* Ca2Y2Se5 (P-3m1): ML-r2SCAN+rVV10 electron effective mass 0.57 m0
* CsFeAlH6 (cesium iron aluminum hydride) (P312): ML-r2SCAN+rVV10 electron effective mass 1.24 m0
* Rh3O4F (Cm): ML-DFT-r2SCAN electron effective mass 1.43 m0
* C14H21NO4 (P-1): ML-r2SCAN+rVV10 electron effective mass 9.1 m0
* Cd2TlY6SbSe13 (P2_1): ML-r2SCAN+rVV10 electron effective mass 0.80 m0
* C22H30Pa4O12Zn3 (P-1): ML-r2SCAN+rVV10 electron effective mass 43 m0
* ordered ZnTe0.2Se0.8 (P3m1): ML-r2SCAN+rVV10 electron effective mass 0.144 m0
* TbCsSiS4 (P2_12_12_1): ML-r2SCAN+rVV10 electron effective mass 1.57 m0
* AgCaSbTe3 (P2_1/m): ML-r2SCAN+rVV10 electron effective mass 0.28 m0
* NaLi3HfMnO6 (Pnma): ML-r2SCAN+U electron effective mass 2.51 m0
* C17H8Br2O3 (Pna21): ML-r2SCAN+rVV10 electron effective mass 6.6 m0
* Na3BiF6 (P21/c): ML-r2SCAN+rVV10 electron effective mass 2.36 m0
* Bi2Ag2O3I2 (P-1): ML-DFT-r2SCAN electron effective mass 0.56 m0
* Na6Ti2O7 (sodium titanium oxide) (P2_1/c), carriers: electrons: ML-HSE06 with spin-orbit coupling where it matters, over all directions electron effective mass 0.59 m0
* C15H18O3S2 (Cc): ML-r2SCAN+rVV10 electron effective mass 7.6 m0
* ScLaO2Po (Cmcm): ML-DFT-r2SCAN electron effective mass 1.50 m0